Estimates, from a fitted model

Table. ML-estimated polycrystalline shear modulus [GPa].
Co0.92Ni0.08: 81
Mn3N: 90
IH2: 3.69
Zn0.55S0.8Ga0.45P0.2: 34.4
IrFe2: 86
GeP3Br11: 5.4
SrFe2As0.9P1.1: 49.8
K8MoC6O3: 10.6
Co3Ge3Pr: 66
V0.24Os0.76: 194
Mo5SiP2: 118
Nb0.4V1.6O5: 36.2
TiNi2O4: 75
Ti3Si0.91Sn0.09C2: 139
hexagonal LaTbCo10 (No. 191): 45.9
GaHS2: 19.7
Zr0.76W0.24C: 182
Co7Sn2H9O2: 49.3
MgP2: 24.9
Hf0.8Zr0.2C0.967: 186
TbB2O2: 85
Dy2BaAl2O7: 96
TlFeN3O6: 16.6
Fe2NiIn: 46.9
RbZnInO3: 34.6
NbVCr2O8: 77
GdGa2Cu: 50
EuMnSn: 30.1
SrY4SiO9: 65
Co4Sn2.84Sb9.16: 54
Ti3Ge0.2C2Si0.8: 139
SiGe2V5: 105